Estimates, from a fitted model

Columns: ML-estimated band gap [eV]; ML-estimated linear thermal expansion coefficient [10⁻⁶/K]
BaNd2Se4, 2.16, 13.1
Cs9In7I30, 2.46, 32.3
CdGaPSe, 2.00, 6.2
RbEuGeS4, 1.74, 19.0
Na2AgSbS3, 2.13, 23.0
Zn0.93Be0.07S, 3.75, 7.4
LiNb3(MnS3)4, 1.21, 13.9
C7Na5Cl2N2Re, 3.43, 26.5